{"compound": "Pt(111) on Sb2O3(100) (valentinite structure)", "method": "ML-r²SCAN+rVV10 with HSE06 band edges", "E_c − E_F at the interface [eV]": 1.67}
{"compound": "film of Ir(001) on LaInO3(010)", "method": "ML-r²SCAN+rVV10 with HSE06 band edges", "E_c − E_F at the interface [eV]": 1.97}
{"compound": "film of Hf(0001) on LaAlO3(10−10)", "method": "ML-r²SCAN+rVV10 with HSE06 band edges", "E_c − E_F at the interface [eV]": 1.23}
{"compound": "film of Pt3Sn(111) on anatase-structured TiO2(001)", "method": "ML-r²SCAN+rVV10 with HSE06 band edges", "E_c − E_F at the interface [eV]": 0.51}
{"compound": "TiAl(101) on SnO2-ended BaSnO3(001) (cubic perovskite structure)", "method": "ML-r²SCAN+rVV10 with HSE06 band edges", "E_c − E_F at the interface [eV]": -0.68}
{"compound": "Na(110) on YAlO3(001) (orthorhombic perovskite structure)", "method": "ML-r²SCAN+rVV10 with HSE06 band edges", "E_c − E_F at the interface [eV]": 2.56}
{"compound": "AgMg(110) on TiO2-ended SrTiO3(001) (cubic perovskite structure)", "method": "ML-r²SCAN+rVV10 with HSE06 band edges", "E_c − E_F at the interface [eV]": 0.06}
{"compound": "film of Na(110) on YPO4(100)", "method": "ML-r²SCAN+rVV10 with HSE06 band edges", "E_c − E_F at the interface [eV]": 2.17}
{"compound": "film of TiN(001) on Mg2SiO4(100)", "method": "ML-r²SCAN+rVV10 with HSE06 band edges", "E_c − E_F at the interface [eV]": 2.12}
{"compound": "film of V(110) on Sc2Si2O7(111)", "method": "ML-r²SCAN+rVV10 with HSE06 band edges", "E_c − E_F at the interface [eV]": 1.76}
{"compound": "film of Al3Sc(111) on HfGeO4(112)", "method": "ML-r²SCAN+rVV10 with HSE06 band edges", "E_c − E_F at the interface [eV]": 2.14}
{"compound": "film of Ru(0001) on CaMoO4(001)", "method": "ML-r²SCAN+rVV10 with HSE06 band edges", "E_c − E_F at the interface [eV]": 0.82}
{"compound": "film of Pt3Sn(111) on CaTiO3(100)", "method": "ML-r²SCAN+rVV10 with HSE06 band edges", "E_c − E_F at the interface [eV]": 0.54}
{"compound": "film of NiAl(110) on 4H-structured SiC(10−10)", "method": "ML-r²SCAN+rVV10 with HSE06 band edges", "E_c − E_F at the interface [eV]": 1.68}
{"compound": "film of TiN(001) on MgCO3(10−14)", "method": "ML-r²SCAN+rVV10 with HSE06 band edges", "E_c − E_F at the interface [eV]": 1.39}
{"compound": "film of Cu(001) on SrO(001)", "method": "ML-r²SCAN+rVV10 with HSE06 band edges", "E_c − E_F at the interface [eV]": 2.20}
{"compound": "film of Sb(0001) on MgGa2O4(001)", "method": "ML-r²SCAN+rVV10 with HSE06 band edges", "E_c − E_F at the interface [eV]": 1.91}
{"compound": "film of Re(0001) on 4H-structured SiC(10−10)", "method": "ML-r²SCAN+rVV10 with HSE06 band edges", "E_c − E_F at the interface [eV]": 1.63}
{"compound": "film of K(110) on Pb-ended PbTiO3(100)", "method": "ML-r²SCAN+rVV10 with HSE06 band edges", "E_c − E_F at the interface [eV]": 0.47}
{"compound": "Zn(0001) on YVO4(100) (zircon structure)", "method": "ML-r²SCAN+rVV10 with HSE06 band edges", "E_c − E_F at the interface [eV]": 0.29}
{"compound": "film of Pb(001) on Li2O(111)", "method": "ML-r²SCAN+rVV10 with HSE06 band edges", "E_c − E_F at the interface [eV]": 5.10}
{"compound": "film of V(110) on BaF2(111)", "method": "ML-r²SCAN+rVV10 with HSE06 band edges", "E_c − E_F at the interface [eV]": 2.14}
{"compound": "film of Ir(001) on LiF(001)", "method": "ML-r²SCAN+rVV10 with HSE06 band edges", "E_c − E_F at the interface [eV]": 6.67}
{"compound": "CuZn(110) on Y2O3(110) (bixbyite structure)", "method": "ML-r²SCAN+rVV10 with HSE06 band edges", "E_c − E_F at the interface [eV]": 2.37}
{"compound": "film of Ir(001) on Ta2O5(100)", "method": "ML-r²SCAN+rVV10 with HSE06 band edges", "E_c − E_F at the interface [eV]": 1.53}
{"compound": "film of Bi(0001) on corundum-structured In2O3(01−12)", "method": "ML-r²SCAN+rVV10 with HSE06 band edges", "E_c − E_F at the interface [eV]": 0.05}
{"compound": "film of Os(0001) on BaF2(110)", "method": "ML-r²SCAN+rVV10 with HSE06 band edges", "E_c − E_F at the interface [eV]": 3.91}
{"compound": "film of Fe(110) on BAs(110)", "method": "ML-r²SCAN+rVV10 with HSE06 band edges", "E_c − E_F at the interface [eV]": 1.32}
{"compound": "film of Ti(0001) on LaPO4(001)", "method": "ML-r²SCAN+rVV10 with HSE06 band edges", "E_c − E_F at the interface [eV]": 2.37}
{"compound": "V(110) on ZnO(10−10) (wurtzite structure)", "method": "ML-r²SCAN+rVV10 with HSE06 band edges", "E_c − E_F at the interface [eV]": -0.29}
{"compound": "film of Ru(0001) on YTaO4(010)", "method": "ML-r²SCAN+rVV10 with HSE06 band edges", "E_c − E_F at the interface [eV]": 1.28}
{"compound": "Cu(111) on Sb2O3(100) (valentinite structure)", "method": "ML-r²SCAN+rVV10 with HSE06 band edges", "E_c − E_F at the interface [eV]": 1.13}